Compound  Theory  Remark  Result
CdP₂(100) (Pna2₁)/ZrN(100) (Fm3̄m)  ML-r2SCAN+rVV10  this method failed a lab check  work of separation 1.1 J/m²
YIr₂/BeTe(001) stack  ML-r²SCAN  -  interface energy 0.4 J/m²